Approximate values from a learned model for materials that may not exist (not simulated directly).

Crystal	Space group	Method	Interband ε2 (3 eV)
Sc₂Co₂Zn₁₅	R3, rhombohedral	ML-r²SCAN	18.4